# Approximate values from a learned model for materials that may not exist (not simulated directly)

When Cs2HfS3 (Cmcm) is calculated with ML-r2SCAN+rVV10, the heat of formation is -1.77 eV atom⁻¹.
When TiRh3 on Ga2AsSb(001) is calculated with ML-r2SCAN with HSE06 band edges (remark: this method failed a lab check), the n-type SBH is 0.19 eV.
We ran ML-r2SCAN with hybrid band edges on an a-Ba0.6Ti0.4O1.4/ML MoS2 gate stack (remark: a learned potential made the glass; this method failed a lab check) and found that its conduction-band offset ΔE_c (insulator minus the semiconductor) is 3.53 eV.
When the orthorhombic LaFeO3 (100)/tetragonal CuInS2 (103) interface is calculated with ML-r2SCAN+rVV10 (remark: this method failed a lab check), the work of separation (WoS) is 1.23 J/m².
We ran ML-HSE06+SOC on the In0.125Al0.6875Ga0.1875N/AlGaN (Al content 37.5%) interface on Al0.3125Ga0.6875N(0001) (remark: this method failed a lab check) and found that its CBO (second layer relative to the first layer) is 0.05 eV.
When Ta0.77Bi0.23Ox glass is calculated with ML-r2SCAN+rVV10 (remark: a learned potential made the glass), the formation energy is -2.75 eV atom⁻¹.
When TaPt2 in contact with Si (111), with As segregation is calculated with ML-DFT (r2SCAN), the γ_int is 0.28 J/m².
When CsLuW2O8 (P-3m1) is calculated with ML-hybrid DFT (HSE06), the estimated bandgap is 6.30 eV.
We ran ML-r2SCAN+rVV10 with HSE06 band edges on a vacancy on the Mg sublattice in ordered Mg0.4Hg0.2Zn0.4Se (Cm) (at the allowed chemical potentials that minimize its formation energy) (remark: further charges may be stable) and found that its E_form (E_F at midgap) is 1.34 eV.
When Zn2PdRuPt2(01-11) surface (P-3m1) is calculated with ML-RPBE, the oxygen adsorption energy calculated with the RPBE functional is 0.40 eV.
When a neutral Se vacancy in Na2BiSbSe4 (P2/m) (Se-rich) is calculated with ML-r2SCAN+rVV10, the formation energy E_f is 2.18 eV.
When a Si dopant on a Li site in Li6NBr3 (Ibca) is calculated with ML-r2SCAN with HSE06 band edges (remark: further charges may be stable), the (+/0) level relative to the valence band maximum is 2.83 eV.
When potassium in hexagonal close-packed cobalt at 650 K is calculated with ML-DFT (r2SCAN), the grain boundary segregation free energy is -1.74 eV.
When DyCu3Mn4O12 (P6mm) is calculated with ML-hybrid DFT (HSE06) (remark: 4f levels left out), the estimated bandgap is 0.52 eV.
We ran ML-DFT (r2SCAN) on a-SiO2/(Li,Ce)O_x/a-HfO2 (Li:Ce = 75:25 in the interlayer) (remark: a learned potential made the glass; this method failed a lab check; the HfO2 is largely crystalline) and found that its threshold-voltage change (ΔV_TH) is -0.840 V.
When the KNbO3/YInO3 interface on Ba0.5Pb0.5HfO3(001) is calculated with an ML model of a dielectric-dependent hybrid+SOC (remark: this method failed a lab check), the VBO (first layer relative to the second layer) is 0.35 eV.
We ran ML-r2SCAN+rVV10 on Si0.73B0.14Ba0.13O1.8 glass (remark: a learned potential made the glass) and found that its density is 2.72 g/cm3.
We ran ML-DFT (r2SCAN) on silicon aluminum oxynitride glass (Si0.92Al0.08O1.215N0.496) (remark: a learned potential made the glass) and found that its formation energy is -2.28 eV atom⁻¹.
When C7H11SiO4 (P21) is calculated with ML-r2SCAN+rVV10, the effective mass of holes is 8.9 m₀.
We ran ML-r2SCAN+rVV10 on Ti0.62Ta0.24Sc0.1Zr0.04O2.07 glass (remark: a learned potential made the glass) and found that its formation energy is -3.29 eV atom⁻¹.
We ran ML-HSE06, on the structure from r2SCAN on Na2Ho2Cr2Ge5O17 (P-1) and found that its ε_∞ (HSE06) is 3.35.
When BaHgS2 (C2/m) is calculated with ML-DFT (r2SCAN) (remark: without LO-TO splitting), the ω_max(Γ) is 374 1/cm.
We ran ML-r2SCAN+rVV10 on the (112) surface of Ba5La2Ga5Cu3 (I4mm) and found that its specific surface energy is 0.66 J/m².
When La6Si2GeO15 (C2) (temperature: 300) is calculated with ML-DFT (r2SCAN), the Tr(κ_L)/3 of the isotopically pure material at 300 K (BTE, r2SCAN functional) is 1.72 W m-1 K-1.
When AlFeSnRu (P-3m1) is calculated with ML-r2SCAN, quasi-harmonic to first order, the r2SCAN-calculated average linear thermal expansivity at T = 300 K is 10.9 ppm/K.
We ran ML-r2SCAN+rVV10 with HSE06 band edges on Sb (0001) on Mg-terminated KMgF3 (001) and found that its n-type SBH is 5.25 eV.
We ran ML-DFT (r2SCAN) on Nb2BAsSe4S5 (P-1) and found that its CBM effective mass is 1.22 m₀.
We ran ML-r2SCAN+rVV10 on Sr4SiP4 (P-43n) (remark: without LO-TO splitting) and found that its ω_max(Γ) is 426 1/cm.
We ran ML-r2SCAN+rVV10 on ordered CuCdSn2.5Ge0.5S5 (Pmm2) and found that its compression modulus is 48.8 GPa.
We ran ML-DFT (r2SCAN) on Ho3Cu6Sn5 (Immm) and found that its ρ(300 K) is 29.6 μΩ·cm.
When the (110) surface of PbCuScS3 (Cmcm) (from the bulk band edges) is calculated with ML-DFT (r2SCAN), the ionization potential (IP) is 4.77 eV.
We ran ML-DFT (r2SCAN) on MgHf2Au6 (Pcca) and found that its modulus of rigidity (G) is 42.8 GPa.